Approximate values from a learned model for real and hypothetical materials.

compound	space group	method	electronic permittivity
bismuth scandium aluminum telluride BiScAlTe₃	R3̄m	ML-r²SCANh	9.8
magnesium yttrium sulfide MgY₂S₄	Pnma	ML-HSE06 hybrid DFT	4.75